Machine-learning estimates for known or invented materials.

With ML-r2SCAN+U, we obtain for the Zn–Ru antisite pair in Sr6CeZn2Ru2O14 [C2/c] (charge: 0) a site-exchange energy for two neighboring atoms of 1.0 eV.